Output of a DFT surrogate for materials that may not exist (not calculations).

[ML-RPBE] La2Si3O9 [P63/m], (10-12) surface: E_ad of Cl using RPBE = 0.0 eV
[ML-r2SCAN+rVV10] Ba₃GdTiS₆ [R-3c, No. 167], at 300 K: lattice thermal conductivity without isotope scattering = 2.3 W/(m·K)
[ML-DFT-PBEsol] La₃Ni₂RhSb₃ [Imm2, No. 44]: K_0 = 89 GPa
[ML-DFT-r2SCAN] V₂Ga₃ [P4/m, No. 83]: estimated electronic band gap = 0.0 eV
[ML-HSE06+SOC] In₀.₆₂₅Ga₀.₃₇₅As₀.₈₇₅P₀.₁₂₅/In₀.₁₂₅Ga₀.₈₇₅As heterostructure, (001) orientation, at the in-plane lattice constant of InP (remark: this method failed a lab check): electron barrier from In₀.₆₂₅Ga₀.₃₇₅As₀.₈₇₅P₀.₁₂₅ into In₀.₁₂₅Ga₀.₈₇₅As = 0.1 eV
[ML-DFT-r2SCAN] Ca3Ru2O7 [I4/mmm], Ru and Ca on each other's sites, charge: 0: energy cost of swapping two nearby atoms = 3.6 eV
[ML-r2SCAN with HSE06 band edges] Si₂(CN₂)N₂ [Aea2, No. 41], substitutional O impurity at the N site (remark: further charges may be stable): trap level E_t − E_v (1+/0) = 2.7 eV
[ML-r2SCAN+rVV10] Li₂ZnGeTe₄ [P1, No. 1]: isotopically pure average lattice thermal conductivity at 300 K (r2SCAN, BTE) = 4 W/(m·K)